Estimates from a network trained on simulations for materials that may not exist (not first-principles results)

ML-HSE06 hybrid DFT predicts that S on Al's site in Al2S3 in Cc (remark: further charges may be stable) has an acceptor level (0/1−) below Ec of 2.50 eV. ML-r²SCAN with HSE06 band edges predicts that Hg vacancy in HgGa4As4S in R3m (remark: further charges may be stable) has an acceptor level (0/1−) below Ec of 1.07 eV. ML-DD-RSH-CAM gives W on Nb's site in TlNbS3 in Pnma (remark: further charges may be stable) an acceptor level (0/1−) below Ec of 0.05 eV. ML-HSE06 hybrid DFT gives Ni on Zn's site in CdZnTe2 in I-42d (remark: further charges may be stable) an acceptor level (0/1−) below Ec of 0.70 eV. ML-HSE06 hybrid DFT predicts that N substituting for Se in Ba2P2Se6 in #14 (remark: further charges may be stable) has an acceptor level (0/1−) below Ec of 2.30 eV. ML-HSE06 hybrid DFT gives Br substituting for S in P6S18Zn4 in #12 (remark: further charges may be stable) an acceptor level (0/1−) below Ec of 1.04 eV. ML-HSE06 hybrid DFT gives N substituting for P in AgCsPRb in #11 (remark: further charges may be stable) an acceptor level (0/1−) below Ec of 0.02 eV. ML-r²SCAN with HSE06 band edges predicts that La on Hf's site in Ca2Ga2Hf2O9 in Pbcn (remark: further charges may be stable) has an acceptor level (0/1−) below Ec of 4.76 eV. ML-r²SCAN+rVV10 with HSE06 band edges gives Pt on Sn's site in SnSe2 in P-3m1 (remark: further charges may be stable) an acceptor level (0/1−) below Ec of 0.01 eV. ML-r²SCAN with HSE06 band edges gives a Li-site vacancy in LiMoO2 in #194 (remark: further charges may be stable) an acceptor level (0/1−) below Ec of 3.02 eV. ML-r²SCAN with HSE06 band edges predicts that Ge substituting for P in BPSi2 in #33 (remark: further charges may be stable) has an acceptor level (0/1−) below Ec of 0.92 eV. ML-HSE06 hybrid DFT predicts that Ir substituting for Al in ordered AlAs0.5Sb0.5 in #115 (remark: further charges may be stable) has an acceptor level (0/1−) below Ec of 0.40 eV. ML-HSE06 hybrid DFT predicts that S on Mg's site in MgSiO3 in R-3 (remark: further charges may be stable) has an acceptor level (0/1−) below Ec of 2.51 eV. ML-r²SCAN with HSE06 band edges gives O substituting for F in Cs2F6NaSc in #225 (remark: further charges may be stable) an acceptor level (0/1−) below Ec of 4.64 eV. ML-r²SCAN+rVV10 with HSE06 band edges gives a Mg self-interstitial in FrMgSb in #194 (remark: further charges may be stable) an acceptor level (0/1−) below Ec of 0.01 eV. ML-r²SCAN with HSE06 band edges predicts that H at an interstitial site in Cu2S in #96 (remark: further charges may be stable) has an acceptor level (0/1−) below Ec of 0.72 eV.